Surrogate-model predictions

ML-r2SCAN+rVV10 gives SRO(100) grown on ThNiSn(110) (remark: this method failed a lab check: work of separation) a work of separation W$_{sep}$ of 2.83 J/m^2.
ML-r2SCAN+rVV10 predicts that yttrium tantalate (001) grown on sodium phosphide (0001) has a work of separation W$_{sep}$ of 0.52 J/m^2.